InAs/Al0.375Ga0.625As0.9375P0.0625 on In0.25Ga0.75As(001)
functional: ML-HSE06 + SOC
remark: this method failed a lab check
valence band offset ΔEv (positive if lower in Al0.375Ga0.625As0.9375P0.0625): 0.39 eV

GaAs0.5P0.5/GaAs0.125Sb0.875 heterojunction on GaAs(001)
functional: ML-HSE06 + SOC
remark: this method failed a lab check
valence band offset ΔEv (positive if lower in GaAs0.125Sb0.875): -1.15 eV

Al0.5625Ga0.4375As0.3125P0.6875/In0.3125Al0.375Ga0.3125As heterojunction on GaAs0.5P0.5(001)
functional: ML-HSE06 + SOC
remark: this method failed a lab check
valence band offset ΔEv (positive if lower in In0.3125Al0.375Ga0.3125As): -0.65 eV

Ge0.9375Sn0.0625/Si0.84375Ge0.15625 on Si0.5Ge0.5(001)
functional: ML-HSE06 + SOC
remark: this method failed a lab check
valence band offset ΔEv (positive if lower in Si0.84375Ge0.15625): 0.85 eV

GaP/Si0.125Ge0.875 heterojunction on In0.375Al0.625P(001)
functional: ML-HSE06 + SOC
remark: this method failed a lab check
valence band offset ΔEv (positive if lower in Si0.125Ge0.875): -0.81 eV

Al0.375Ga0.625As0.875P0.125/In0.25Al0.5625Ga0.1875P on In0.125Al0.875As(001)
functional: ML-HSE06 + SOC
remark: this method failed a lab check
valence band offset ΔEv (positive if lower in In0.25Al0.5625Ga0.1875P): 0.45 eV

AlAs0.75Sb0.25/In0.3125Al0.6875As0.75Sb0.25 on InP(110)
functional: ML-HSE06 + SOC
remark: this method failed a lab check
valence band offset ΔEv (positive if lower in In0.3125Al0.6875As0.75Sb0.25): -0.14 eV

Si0.5Ge0.5/In0.3125Al0.6875As0.9375P0.0625 heterojunction on Al0.25Ga0.75As(001)
functional: ML-HSE06 + SOC
remark: this method failed a lab check
valence band offset ΔEv (positive if lower in In0.3125Al0.6875As0.9375P0.0625): 0.49 eV